Properties predicted by machine learning for known or invented materials (not first-principles results):

Crystal & Theory & Work of adhesion W_adh for rigid separation [J m-2] \\
\hline
PtTe/1L-MoS2 contact & ML-r2SCAN+rVV10 & 0.33 \\